Crystal, Symmetry, System, Theory, Remark, Result
C21H19Ga, P1, -, ML-r2SCAN+rVV10 shifted to the HSE06 gap, -, optical absorption coefficient for vertical transitions at a wavelength of 589 nm 0 per μm
Pd12Cu3Sb, P4/mmm, -, ML-DFT (r2SCAN), -, DOS at EF 1.0 per eV per atom
CuSnP, P63/mmc, -, ML-r2SCAN+rVV10, -, imaginary dielectric function ε2 (interband only) at 1.5 eV 32
As1 Ga1, P6_3mc, (10-10)-oriented surface, ML-r2SCAN+rVV10, -, estimated band gap energy at the crystal face 0.9 eV
As1 Au1 K2 Mg1, P2_1/c, -, ML-DFT (r2SCAN), -, vib. free energy (200 K) -16 meV/atom
Ba1 Ge1 Na2 S3 Se1, Cm, -, ML-r2SCAN+rVV10, -, rate of change of the band gap with pressure -15 meV/GPa
Co3 Rh1 Ta2, P6_3/mmc, -, ML-DFT (r2SCAN), -, N(EF) including spin-orbit coupling 1.0 per eV per atom
rhombohedral PdCoO2(0001) on anti-Ruddlesden–Popper Ca4Bi2O(001), -, -, ML-r2SCAN+rVV10 with HSE06 band edges, this method failed a lab check, barrier height ΦBp 0.5 eV
Cs2 Cu2 Np1 S4, C2/m, -, ML-r2SCAN+rVV10 shifted to the HSE06 gap, -, refractive index n (λ = 589 nm) 2.8
Na2SbAsSe4, Cc, -, ML-DFT (r2SCAN), -, hole density-of-states effective mass 2.1 m₀
Zr3Rh2CrZnIn2, Amm2, -, ML-DFT (r2SCAN), -, spectral reflectance R(λ) at 550 nm 54 %
Ag1 C1 Co1 Y2, P4/mmm, -, ML-DFT (r2SCAN), -, average interband contribution to Im(ε) in the 800–2500 nm range 24